At the ML-r²SCAN level, tetragonal RaWO₄ (space group I4₁/a) shows a predicted electronic band gap E_g with SOC included of 5.32 eV.
According to ML-r²SCAN, Sm4O4Te3 (space group Amm2) has a square of the largest thickness-shear coupling factor k of 26.1 %.
According to ML-r²SCAN, orthorhombic CaAg₄Sc₂ (space group Cmmm) (remark: probably metallic, and in good metals electrons carry most of the heat) has a κ_min of 0.568 W/mK.
According to ML-r²SCAN+rVV10, rhombohedral Ca₃In₄SnTe₈S₂ (space group R3̄m) has a bulk modulus B of 39 GPa.
At the ML-r²SCAN level, monoclinic Mn₆Cr₃I₂BrO₉ (space group P2₁/m) (at T = 300 K) shows a median free path ℓ of the phonons that carry heat of 23.0 nm.
At the ML-r²SCAN level, orthorhombic SbRh₆Ga₅ (space group Immm) shows a spectral width of the hyperbolic regime of 0.000 eV.
At the ML-HSE level, Li3Ca3TaCdSe8 (space group Pc) shows a predicted electronic band gap E_g with SOC included of 2.03 eV.
At the ML-r²SCAN level, amorphous Ti79Fe15B6 (remark: a learned potential made the glass) shows a mean coordination of 12.2.